- Pnma Sb2Se3(100) on Cc Cu2GeSe3(010): ML-r2SCAN+rVV10 (remark: this method failed a lab check) interfacial work of separation 0.30 J m⁻²